Surrogate-model predictions for real and hypothetical materials:

Calculations on amorphous Zr44Y56 with ML-r2SCAN (remark: a learned potential made the glass) yield a formation energy per atom (E_form) of 0.16 eV per atom. Calculations on Gd at the In position (Gd_In) in InP (F-43m) with ML-r2SCAN (remark: further charges may be stable; 4f levels left out) yield a donor level (+/0) above Ev of 0.01 eV. Calculations on β-Ga2O3/β-Al1.5Ga0.5O3 on β-Ga2O3(010) with an ML model of a dielectric-dependent hybrid+SOC (remark: this method failed a lab check) yield a CBM of β-Al1.5Ga0.5O3 relative to β-Ga2O3 of 1.46 eV. Calculations on the (111) surface of MgAgAs (F-43m) with an ML model of the study of adsorption in HSE06 (starting from r2SCAN's structures) yield a H adsorption energy (HSE06) of 0.30 eV. Calculations on a SmMo2Si2(105) slab (I4/mmm) with ML-r2SCAN yield a work function Φ of 3.67 eV. Calculations on a Tm5Si3C(10-12) slab (P6_3/mcm) with ML-r2SCAN yield a work function Φ of 3.31 eV. With ML-RPBE, we obtain for the (100) surface of V3Ge (Pm-3n) a RPBE-calculated hydrogen adsorption energy ΔE_H* of -0.89 eV. With ML-HSE06, we obtain for SrSi4O9 (P2_1) an electronic contribution to the dielectric constant of 2.56. Calculations on AgSn2Bi3 (Imm2) with ML-r2SCAN+rVV10 yield a ħω_p of 3.69 eV. With ML-r2SCAN with HSE06's shift, we obtain for amorphous Sb63Se37 (remark: a learned potential made the glass; this method failed a lab check) an estimated Tauc optical gap of 0.46 eV. Calculations on the (0001) surface of CdTaS2 (P63/mcm) with ML-r2SCAN yield a work function Φ of 4.03 eV. Calculations on a-As19Ge18Se30Te33 with ML-r2SCAN with HSE06's shift (remark: a learned potential made the glass; this method failed a lab check) yield an estimated Tauc optical gap of 0.98 eV.